Estimated by a model fitted to DFT

Q: What does ML-r2SCAN+rVV10 give for cubic V3Ge(110) on a tetragonal lanthanum oxyfluoride (100) substrate (remark: this method failed a lab check: work of separation)?
A: The ideal work of separation (W_sep) is 1.72 J m⁻².

Task: estimate the ML-r2SCAN+rVV10 result for tetragonal molybdenum dioxide (101) on a rutile-type ruthenium dioxide (100) substrate.
Answer: ideal work of separation (W_sep) 1.82 J m⁻²

Q: What does ML-r2SCAN+rVV10 give for CaF2-type nickel disilicide (111) on a hexagonal Pt2Ge(10-11) substrate?
A: The ideal work of separation (W_sep) is 3.05 J m⁻².

Task: estimate the ML-r2SCAN+rVV10 result for zinc(0001)/rock salt-type magnesium oxide (110) (remark: this method failed a lab check: a work of adhesion's change between two substrates).
Answer: separation work 1.47 J m⁻²

Q: What does ML-r2SCAN+rVV10 give for face-centered cubic palladium(100) on a hexagonal Ta2AlC(0001) substrate?
A: The ideal work of separation (W_sep) is 5.92 J m⁻².

Task: estimate the ML-r2SCAN+rVV10 result for tetragonal tungsten disilicide (101) on a L21 Co2MnGe(110) substrate.
Answer: ideal work of separation (W_sep) 3.64 J m⁻²

Task: estimate the ML-r2SCAN+rVV10 result for orthorhombic dimolybdenum carbide (101) on an anti-ThCr2Si2-type Gd2BiO2(101) substrate.
Answer: ideal work of separation (W_sep) 2.42 J m⁻²

Q: What does ML-r2SCAN+rVV10 give for cubic MgAu(111) on a cubic Laves phase ZrW2(111) substrate?
A: The ideal work of separation (W_sep) is 3.34 J m⁻².

Task: estimate the ML-r2SCAN+rVV10 result for Fm-3m ScAs(100) on Fm-3m HgPo(100).
Answer: ideal work of separation (W_sep) 0.79 J m⁻²

Q: What does ML-r2SCAN+rVV10 give for I4/mcm Cr5B3(112) on Pmn21 Cu2CdGeS4(010) (remark: this method failed a lab check: work of separation)?
A: The ideal work of separation (W_sep) is 2.75 J m⁻².

Q: What does ML-r2SCAN+rVV10 give for cubic rubidium oxide (110) on a cubic calcium oxide (100) substrate?
A: The ideal work of separation (W_sep) is 0.51 J m⁻².

Task: estimate the ML-r2SCAN+rVV10 result for tetragonal tin(101) on a tantalum nitride (10-10) [P-6m2] substrate.
Answer: ideal work of separation (W_sep) 0.98 J m⁻²

Task: estimate the ML-r2SCAN+rVV10 result for Im-3m Cr(100) on P63mc KSnAs(10-10) (remark: this method failed a lab check: work of separation).
Answer: ideal work of separation (W_sep) 1.75 J m⁻²

Q: What does ML-r2SCAN+rVV10 give for cerium(001)/α-MoB-type tungsten monoboride (110) (remark: this method has passed no lab check, and failed one on pairs that react)?
A: The separation work is 3.38 J m⁻².

Task: estimate the ML-r2SCAN+rVV10 result for Fd-3m ZnRh2O4(110) on F-43m CdS(110).
Answer: ideal work of separation (W_sep) 1.88 J m⁻²

Q: What does ML-r2SCAN+rVV10 give for tetragonal Rb2HgO2(001) on a trigonal lanthanum oxide (0001) substrate?
A: The ideal work of separation (W_sep) is 0.22 J m⁻².

Task: estimate the ML-r2SCAN+rVV10 result for Pm-3m PrMg(110) on P-3m1 Ag2F(10-10).
Answer: ideal work of separation (W_sep) 3.14 J m⁻²

Task: estimate the ML-r2SCAN+rVV10 result for hexagonal manganese bismuth (10-10) on a hexagonal ruthenium(0001) substrate.
Answer: ideal work of separation (W_sep) 2.62 J m⁻²

Q: What does ML-r2SCAN+rVV10 give for rhombohedral Bi3Se4(0001) on a trigonal MgBe2N2(0001) substrate (remark: this method failed a lab check: work of separation)?
A: The ideal work of separation (W_sep) is 0.29 J m⁻².

Task: estimate the ML-r2SCAN+rVV10 result for orthorhombic Y3Ge5(001) on a cubic BaNbO3(100) substrate.
Answer: ideal work of separation (W_sep) 1.86 J m⁻²

Task: estimate the ML-r2SCAN+rVV10 result for bcc chromium(110) on an α-Al(110) substrate.
Answer: ideal work of separation (W_sep) 3.45 J m⁻²

Q: What does ML-r2SCAN+rVV10 give for Pm-3m LiTl(110) on Pmmn Cu3Al(100)?
A: The ideal work of separation (W_sep) is 1.76 J m⁻².

Task: estimate the ML-r2SCAN+rVV10 result for AgMg(110) on TiAl-ended Ti3AlC(001) (antiperovskite structure) (remark: this method has passed no lab check, and failed one on pairs that react).
Answer: separation work 2.09 J m⁻²

Q: What does ML-r2SCAN+rVV10 give for cubic MgPd(100) on a hexagonal tungsten carbide (10-10) substrate?
A: The ideal work of separation (W_sep) is 3.23 J m⁻².